Within ML-HSE06 with spin–orbit coupling, Cd0.5625Mg0.4375Se0.6875Te0.3125/InGaSb (6.25% In) on a (110) AlAs0.1875Sb0.8125 substrate (remark: this method failed a lab check) is found to have a barrier height for holes going from Cd0.5625Mg0.4375Se0.6875Te0.3125 to In0.0625Ga0.9375Sb of -1.5 eV.
The point defect H_i in radium tungsten oxide Ra3WO6 (space group R3) was studied in an ML model of the study of a defect (r2SCAN, against HSE06's band edges) (remark: further charges may be stable), where its defect formation enthalpy at mid-gap EF under the growth conditions most favourable to the defect equals 0.1 eV.
Within ML-r2SCAN+rVV10 with HSE06 band edges, a tetragonal PrOCl(001)/orthorhombic Sb2S3(100) heterostructure (remark: 4f levels left out) is found to have a barrier height for holes going from PrOCl to Sb2S3 of -2.0 eV.
Within an ML model of the study of adsorption in HSE06+D4 (starting from r2SCAN's structures), the (150) surface of Ru3Al2Ge2 (space group Cmmm) is found to have a hydrogen adsorption energy E_ads at the HSE06-D4 level of -0.7 eV.